Surrogate-model predictions

wurtzite GaN, nearest-neighbor pair of a N vacancy and a F_N substitution; ML-estimated HSE06; association energy for F_N(+2) + v_N(+1) → F_N–v_N(+3) -0.69 eV
CaF2 (Fm-3m), Sb atom occupying a Ca site beside Cu in place of one Ca atom; ML-estimated HSE06; binding energy (positive if they attract) (Cu_Ca(-3) + Sb_Ca(-3) → Cu_Ca–Sb_Ca(-6)) -0.98 eV
4H-SiC, nearest-neighbour pair of Ti at a site normally held by Si and an extra Cr atom between lattice sites; ML-estimated HSE06 (remark: shallow levels aren't counted); transition level above valence band (+1/0) 2.04 eV
c-Si, Fe_i interstitial beside a Co interstitial; ML-predicted HSE06 (remark: shallow levels aren't counted); ε(+1/0) above the valence band maximum 1.02 eV